1. cubic ZnS(100) grown on SnSe(010) (Cmcm): ML-r2SCAN+rVV10 interfacial dipole shift 0.71 eV
2. rhombohedral GeTe(11-20) grown on rhombohedral NaHoS2(10-14): ML-r2SCAN+rVV10 interfacial dipole shift 0.80 eV
3. Cc Cu2SnS3(010) on P21/m Bi2In4S9(100): ML-r2SCAN+rVV10 interfacial dipole shift 0.20 eV
4. trigonal Sb2Te(0001) grown on B3 AlSb(110): ML-r2SCAN+rVV10 interfacial dipole shift -0.26 eV
5. Fm-3m ErAs(100) on P-3m1 MgO2H2(0001): ML-r2SCAN+rVV10 interfacial dipole shift 1.70 eV
6. cubic InSb(110) grown on cubic Li2AgSb(110): ML-r2SCAN+rVV10 interfacial dipole shift 0.19 eV
7. I-42d CuBS2(103) on Pnma GdScO3(110), fit 4: ML-r2SCAN+rVV10 interfacial dipole shift 2.01 eV
8. hexagonal SrCuAs(0001) grown on trigonal CaO2H2(0001): ML-r2SCAN+rVV10 interfacial dipole shift 1.54 eV
9. tetragonal TaRu(110) grown on tetragonal Zr3GeO8(001), lattice match 2: ML-r2SCAN+rVV10 interfacial dipole shift 0.24 eV
10. orthorhombic HfSi(001) grown on cubic AlAs(110): ML-r2SCAN+rVV10 interfacial dipole shift -0.80 eV
11. R-3m PtCoO2(0001) on Immm RbO(011): ML-r2SCAN+rVV10 interfacial dipole shift 4.11 eV
12. cubic ScAuSn(110) grown on α-SrTa2O6(100): ML-r2SCAN+rVV10 interfacial dipole shift 0.94 eV